{"compound": "In(001)/1L HfS₂", "method": "ML-r²SCAN+rVV10 with HSE06 band edges", "remark": "this method failed a lab check", "Schottky barrier to the conduction band [eV]": 0.27}